Machine-learning estimates, not calculations

When LuPd(110) covered by NiSi(001) is calculated with ML-estimated r2SCAN+rVV10, the work of separation is 3.1 J m⁻².
We ran ML-estimated r2SCAN+rVV10 on TiAl<sub>3</sub>(001) covered by Nd(0001) and found that its work of separation is 2.7 J m⁻².